Rough figures, taken from calculations and perturbed at random

Compound  System  Theory  Remark  Binding energy for E_F pinned at the conduction band's bottom [eV]
monoclinic HfO2  Hf vacancy beside Si at a Hf site  approximate HSE06  Si_Hf–v_Hf(-4) may not be converged; Si_Hf–v_Hf can rearrange into a lower defect; some electrons of Si_Hf(-2) may be the host's own; v_Hf(-4) may not be converged  0.6